Estimates from a network trained on simulations (not first-principles results).

SrBi2O4 (100) (C2/m) covered by CdTe (110) (F-43m); ML-r2SCAN+rVV10 (remark: this method failed a lab check); ideal work of separation 0.2 J m-2